Predictions of a model fitted to DFT for possibly hypothetical materials.

| compound | space group | case | functional | remark | result |
|---|---|---|---|---|---|
| Mo3MnC2 | No. 7 | - | ML-r2SCAN | - | Re(ε) at 633 nm 1.9 |
| LaMgCa4In2 | No. 166 | - | ML-r2SCAN | - | σ_abs/V for a small spherical nanoparticle in water at λ = 400–700 nm 24.8 μm²/μm³ |
| La3Y7Mg35Ni7Ag5 | P-6m2 | - | ML-r2SCAN | - | optical reflectivity R at 650 nm 67.0 % |
| Rb2B12Br12 | No. 148 | - | ML-r2SCAN + SOC | - | CB spin-splitting coefficient α 0.0000 eV Å |
| Ba21SnTe30Pb8 | No. 12 | - | ML-r2SCAN shifted to the HSE06 gap | - | RI (long-wavelength limit) 2.76 |
| Na2AlGaAg2Cl12 | No. 5 | - | ML-r2SCAN+rVV10 shifted to the HSE06 gap | - | birefringence (λ = 589 nm) 0.66 |
| Yb2Hf2Zn17SnPd9 | No. 123 | - | ML-r2SCAN | - | bulk modulus divided by modulus of rigidity 3.10 |
| Cs4KCuO2Se | No. 123 | - | ML-r2SCAN+rVV10 shifted to the HSE06 gap | - | index of refraction for c-polarized light (589 nm) 1.93 |
| SrFPtZn2 | No. 119 | - | ML-r2SCAN | - | CIE L* 78.1 |
| Y6NpO12 | No. 148 | - | ML-r2SCAN | - | F_vib including zero-point energy at 100 K 58.8 meV atom⁻¹ |
| Sr2YSbO6 | P21/c | - | ML-r2SCAN | - | elastic anisotropy (universal index) 0.113 |
| Ba4MgZn2Ag4As2P4 | No. 160 | - | ML-r2SCAN+rVV10 | - | energy difference between the first and second conduction bands 0.32 eV |
| CsTe2Cl5 | No. 62 | - | ML-r2SCAN + SOC | - | bandgap (r2SCAN, SOC included) 1.83 eV |
| Na6Sr3Fe2As6 | No. 58 | - | ML-r2SCAN+rVV10 and r2SCAN | - | electron polaron stabilization energy 33 meV |
| Mn4H14N2O6As2Zn2 | P21/c | - | ML-r2SCAN+rVV10 | - | electron DOS effective mass 0.59 m₀ |
| SrBi2(P2O7)2 | No. 2 | T/K = 300 | ML-r2SCAN | - | percentage contribution of four-phonon processes to the scattering of heat-carrying phonons 15.7 |
| Sr3Sc2O | No. 63 | - | ML-r2SCAN+rVV10 | - | maximum Drude plasma frequency 2.36 eV |
| Cs3CeAl3Cl13 | No. 8 | - | ML-r2SCAN+rVV10 | - | energy difference between the first and second conduction bands 0.11 eV |
| GaSb0.625As0.375/MgTe0.75Se0.25 interface grown on Si0.375Ge0.625(001) | - | - | ML-HSE06 + SOC | - | predicted band gap of GaAs0.375Sb0.625 0.70 eV |
| La2Au | No. 62 | - | ML-r2SCAN | - | longitudinal speed of sound 2.78 km/s |
| YNiMn4 | No. 187 | - | ML-r2SCAN | - | imaginary part of the interband dielectric function at 0.5 eV 59 |
| Ho3Be3Zn2Cu12Mo4 | No. 69 | - | ML-r2SCAN | 4f moments left out | net spin moment 0.001 μB/atom |
| Sc8InSi | No. 166 | - | ML-r2SCAN | - | optical reflectivity R at 650 nm 53.4 % |
| La3Y4ScP8 | P1 | - | ML-r2SCAN | - | electrical resistivity times electron MFP 289 ×10⁻¹⁶ Ω m² |